Estimated by a model fitted to DFT

{"compound": "Ti3AlC(100) deposited on LaSeF(10-14)", "method": "ML-predicted r2SCAN+rVV10", "remark": "this method failed a lab check: work of separation", "W_sep [J/m2]": 1.69}